Estimated by a model fitted to DFT

monoclinic HfZrO4(001) [ferroelectric hafnia (100)] deposited on tetragonal PtS(101) | ML-estimated r2SCAN+rVV10 | interfacial work of separation: 0.89 J/m²
tetragonal RbN3(001) deposited on orthorhombic RuSb2(010) | ML-estimated r2SCAN+rVV10 | interfacial work of separation: 0.67 J/m²
cubic LaZn(110) deposited on cubic TbNiSb(110) | ML-estimated r2SCAN+rVV10 (remark: this method failed a lab check: work of separation) | interfacial work of separation: 2.05 J/m²
K(110) on top of niobium monoxide-type NbO(110) | ML-estimated r2SCAN+rVV10 (remark: this method has passed no lab check, and failed one on pairs that react) | interfacial work of separation: 0.91 J/m²
pyrite-type PdAs2(100) deposited on cubic Ir(100) | ML-estimated r2SCAN+rVV10 | interfacial work of separation: 3.46 J/m²
Cmcm VB(010) on Pmc21 AlGaN2(010) [wurtzite (10-10)] | ML-estimated r2SCAN+rVV10 (remark: this method failed a lab check: work of separation) | interfacial work of separation: 2.86 J/m²
P213 CoSi(110) on Pm-3m RbCaF3(110) | ML-estimated r2SCAN+rVV10 (remark: this method failed a lab check: work of separation) | interfacial work of separation: 0.91 J/m²
TaN(10-10) (P-62m) deposited on rhombohedral Zr3O(10-11) | ML-estimated r2SCAN+rVV10 | interfacial work of separation: 4.3 J/m²
orthorhombic HfSi2(001) deposited on tetragonal InPS4(100) | ML-estimated r2SCAN+rVV10 (remark: this method failed a lab check: work of separation) | interfacial work of separation: 1.05 J/m²
monoclinic TaSb2(20-1) deposited on trigonal ZrS2(0001) | ML-estimated r2SCAN+rVV10 (remark: this method failed a lab check: work of separation) | interfacial work of separation: 0.35 J/m²
tetragonal W5Si3(101) deposited on hexagonal SrPd5(11-21) | ML-estimated r2SCAN+rVV10 | interfacial work of separation: 4.25 J/m²
cubic PbTiO3(100) deposited on palmierite-type Ba3V2O8(01-12) | ML-estimated r2SCAN+rVV10 | interfacial work of separation: 1.13 J/m²